Output of a DFT surrogate for materials that may not exist.

formula  theory  band offset VBM(CaSe) − VBM(Na3As) [eV]
Fm-3m CaSe(100) on P63/mmc Na3As(0001)  ML-r2SCAN+rVV10 with HSE06 band edges  -1.28